Estimated by a model fitted to DFT

| Formula | Symmetry | System | Theory | Result |
|---|---|---|---|---|
| BAs | F-43m | interstitial Be atoms carrying total charge +2, zinc-blende | ML-HSE06 | migration barrier 1.34 eV |
| zinc-blende AlAs | - | W_i [0] | ML-predicted HSE06 | hopping barrier for long-range diffusion 1.72 eV |
| SiC | - | interstitial Ni atom in the +2 charge state, 3C | surrogate HSE06 | rate-limiting migration barrier 2.84 eV |
| SrTiO3 | I4/mcm | diffusing Ni interstitials [+3], tetragonal | surrogate r2SCAN | migration barrier 1.96 eV |
| YF3 | Pnma | mobile interstitial Sb with charge +5, orthorhombic | ML-predicted HSE06 | migration barrier 2.46 eV |
| GaAs | F-43m | Co_int [+3], zinc-blende | ML-predicted HSE06 | migration barrier 1.06 eV |
| orthorhombic NiSi | - | substitutional Te on the Si sublattice diffusing with a Si vacancy | estimated r2SCAN | diffusion barrier 1.78 eV |
| TiSi2 | Fddd | W hopping via vacancies, C54, on Si's site, paired with a vacancy of Si | surrogate r2SCAN | activation energy for migration 2.14 eV |
| fluorite-type NiSi2 | - | Y substituting Ni and migrating via a Ni vacancy | estimated r2SCAN | migration enthalpy 3.38 eV |
| ZnO | - | interstitial Fe atom in the +2 charge state, wurtzite | ML-r2SCAN | migration energy 0.74 eV |
| diamond | - | vacancy-assisted Al on C sites (with V_C) in charge state 0 | ML-estimated r2SCAN | activation energy for migration 8.36 eV |
| monoclinic HfO2 | - | As_O-V_O pair, q = -1 | ML-r2SCAN | migration barrier 3.21 eV |